# Machine-learning estimates for possibly hypothetical materials

Crystal & Symmetry & System & Functional & Energy to exchange two nearby atoms [eV] \\
\hline
ZrScTe3As3W2 & Pnnm, no. 58 & one tungsten and one scandium atom with their lattice sites swapped, charge: 0 & ML-DFT-r2SCAN & 2.0 \\
Zn4W & I4/m, no. 87 & one zinc and one tungsten atom with their lattice sites swapped, charge: 0 & ML-DFT-r2SCAN & 1.7 \\
ZnK2Cl4 & Pnma, no. 62 & one potassium and one zinc atom with their lattice sites swapped, charge: 0 & ML-DFT-r2SCAN & 2.1 \\
LaBi2O4Br & P21/c & La and Br on each other's sites, charge: 0 & ML-DFT-r2SCAN & 6.0 \\
Mn2(PO4)I & Pna21 & I and O on each other's sites, charge: 0 & ML-r2SCAN+U & 4.8 \\
CoNiZr & Cmcm, no. 63 & one cobalt and one nickel atom with their lattice sites swapped, charge: 0 & ML-DFT-r2SCAN & 0.0 \\
Hf(SO3)2 & P21/c & O and S on each other's sites, charge: 0 & ML-DFT-r2SCAN & 5.6 \\
Ga5Pd5Sb & P-6m2, no. 187 & one gallium and one antimony atom with their lattice sites swapped, charge: 0 & ML-DFT-r2SCAN & 0.3 \\
C16H26O2S2 & P-1, no. 2 & one sulfur and one carbon atom with their lattice sites swapped, charge: 0 & ML-r2SCAN+rVV10 & 0.9 \\
B2 TcTi & - & one technetium and one titanium atom with their lattice sites swapped, charge: 0 & ML-DFT-r2SCAN & 1.5 \\
CoHf & Pm-3m, no. 221 & one cobalt and one hafnium atom with their lattice sites swapped, charge: 0 & ML-DFT-r2SCAN & 3.6 \\
AgY4C2 & Cmcm, no. 63 & one carbon and one yttrium atom with their lattice sites swapped, charge: 0 & ML-DFT-r2SCAN & 6.7 \\